Values estimated by a neural network for real and hypothetical materials.

According to ML-r2SCAN+rVV10, the (011) surface plane of Cu4Se3S [Pmn21, no. 31] has a surface energy of 0.54 J/m².
According to ML-r2SCAN, amorphous HfO2 with a crystalline Ta3Mo metal gate (remark: a learned potential made the glass; this method failed a lab check) has an effective work function of 3.80 eV.
At the ML-r2SCAN+U+rVV10 level, CrUI8O [C2/m, no. 12] shows a hole mass of 1.40 m_e.
At the ML-r2SCAN+rVV10 level, Co(0001) on top of wurtzite-structured AlN(10−10) (remark: this method failed a lab check) shows a work of separation of 2.43 J/m².
According to ML-HSEsol, Cr5Ga2Pd3Pt15 [C2] has an estimated band gap of 0.00 eV.
At the ML model of a dielectric-dependent hybrid with spin–orbit coupling level, the Sr0.5Pb0.5TiO3/YInO3 interface on SrTiO3(001) (remark: this method failed a lab check) shows an electron barrier from the first layer into the second of 1.48 eV.
At the ML-r2SCAN level, the neutral N vacancy (VN) in NpN (neptunium nitride) [R-3m, no. 166] (N-rich regime) shows a formation energy of 4.00 eV.
According to ML-r2SCAN, the copper nickel selenide CuNiSe3 [R-3, no. 148] has an estimated band gap of 0.00 eV.
According to ML-r2SCAN, amorphous Ge41Te31Se28 (remark: a learned potential made the glass) has a static dielectric constant of 20.0.
According to ML-r2SCAN, a single Al ↔ Si site swap in Al7Si2P7 [R3m, no. 160] (charge: 0) has an energy to exchange two nearby atoms of 0.70 eV.
According to ML-HSE06, Nb replacing Al (NbAl) in copper manganese aluminum telluride CuMnAlTe3 [Cm, no. 8] (remark: further charges may be stable) has a transition level above valence band (0/-1) of 1.29 eV.
At the ML-r2SCAN+U level, FeRhMoO6 [P42nm] (remark: without LO-TO splitting) shows a highest zone-center phonon of 797 cm⁻¹.